A fitted model's guesses for known or invented materials:

| Compound | Space group | System | Method | Result |
|---|---|---|---|---|
| Pt | - | isolated Mo impurity | ML-r2SCAN meta-GGA | ΔH_sol (elemental solute reference) -1.81 eV |
| Al(SeO4)F | C2/c | at 300 K | ML-r2SCAN meta-GGA | κ_lat without phonon-isotope scattering 6.8 W/m-K |